Output of a DFT surrogate (not first-principles results)

crystal; space group; system; functional; remark; acceptor ionization energy (0/-1) [eV]
tetragonal Ra₂GaSb₁₃Se₁₅S₈; P4̄; V_S; ML-r2SCAN with HSE06 band edges; further charges may be stable; 1.37
rhombohedral NiAlO₂; R3̄m; Ni_Al; ML-r2SCAN with HSE06 band edges; further charges may be stable; 1.02
SiO2; Fdd2; O on Si's site; ML-r2SCAN+rVV10 with HSE06 band edges; further charges may be stable; 3.83
triclinic Cu₃AuS₂; P1; Au_S; ML-r2SCAN+rVV10 with HSE06 band edges; further charges may be stable; 0.52
orthorhombic BaSr₂O₃; Immm; Ni_Sr; ML-r2SCAN with HSE06 band edges; further charges may be stable; 2.81
monoclinic double perovskite Sr₂ScNbO₆; -; Nb_Sc; ML-DD-RSH-CAM; further charges may be stable; 5.27
monoclinic Ca₃GaN₃; P2₁/c; Ca_Ga; ML-r2SCAN with HSE06 band edges; further charges may be stable; 0.70
cubic NpS₂; Fm3̄m; S_Np; ML-r2SCAN with HSE06 band edges; further charges may be stable; 1.07
orthorhombic BaLaAgTe₃; Pnma; V_La; ML-DFT-HSE06; further charges may be stable; 0.34
orthorhombic Rb₂Li₁₄Pb₃O₁₄; Immm; N_O; ML-r2SCAN with HSE06 band edges; further charges may be stable; 1.95
monoclinic Ag₂CdSiSe₂S₂; C2; O_Se; ML-DD-RSH-CAM; further charges may be stable; 2.09
orthorhombic V₂O₅; Pnma; Ge_V; ML-DFT-HSE06; further charges may be stable; 2.04
CaMg2As2; P-3m1; Si on As's site; ML-r2SCAN with HSE06 band edges; further charges may be stable; 0.49
cubic GaP; F4̄3m; Si_P; ML-DFT-HSE06; further charges may be stable; 0.21
monoclinic GeO₂; C2/c; Geᵢ; ML-DD-RSH-CAM; further charges may be stable; 7.04
tetragonal SnO₂; P4₂/mnm; Nb_Sn; ML-DFT-HSE06; further charges may be stable; 3.52
monoclinic Sr₂DyOsO₆; C2/m; Os_Dy; ML-r2SCAN with HSE06 band edges; "further charges may be stable; 4f levels left out"; 2.37
cubic ScN; Fm3̄m; Nᵢ; ML-DD-RSH-CAM; further charges may be stable; 0.80
ferroelectric orthorhombic ZrO₂; -; Ta_Zr; ML-r2SCAN with HSE06 band edges; further charges may be stable; 4.94
triclinic Cd₄GaAsSe₂S₂; P1; V_Cd; ML-DFT-HSE06; further charges may be stable; 0.68
rhombohedral SrLaAsSe; R3m; N_Se; ML-r2SCAN+rVV10 with HSE06 band edges; further charges may be stable; 0.05
orthorhombic BaGd₂Zr₂BeO₉; Pmc2₁; V_O; ML-DD-RSH-CAM; further charges may be stable; 5.81
orthorhombic Au₂O(SeO₃)₂; Pba2; N_O; ML-DD-RSH-CAM; further charges may be stable; 2.69
cubic CoSe; F4̄3m; V_Se; ML-DFT-HSE06; further charges may be stable; 1.58